Estimates, from a fitted model

# ML-estimated bulk modulus [GPa]; ML-estimated thermal conductivity κ [W/(m K)]; ML-estimated melting point [K]
Co0.95O0.05: 180 63 1700
Fe3Zn: 131 35.5 1400
Zr2.86N3.32O0.68: 221 6.3 2700
Pr1.4Nd0.6N2.566: 118 2.13 1800
InMoO4: 159 5.1 1600
Mo4P12Yb: 156 6.8 1700
Ba0.74Mg0.0768Al1.99Fe0.18Ni0.0032O4: 107 2.79 1900
EuPtZr: 78 5.9 1700
As2Pd3S8: 18.3 3.81 830
ZrC0.97O0.03: 224 33.9 3700
AsSrTm [Pnma]: 52 2.89 1900
Gd2PbS4: 67 0.99 1700
As8Ca3V3: 67 2.04 1400
Nd0.04Eu0.96Pd3B0.32: 130 16.8 1500
Pr0.2Nd0.8: 32.0 9.7 1200
AsBaFFe: 62 2.85 1500
GeMg3N: 86 9.1 1500
Pd2PrSb2 [P4/nmm]: 90 15.8 1600
CoN2O2Zr2 [C2/m]: 182 4.73 2100
Sc0.3Zr0.7F3.5: 71 3.32 1300
MoTiC2: 302 37.2 2900
Cu0.18HfS0.4Se1.6: 63 1.47 1700
CEr2N6Ti4: 222 12.0 2400
Sc0.55Zr0.3F3.45: 59 3.82 1100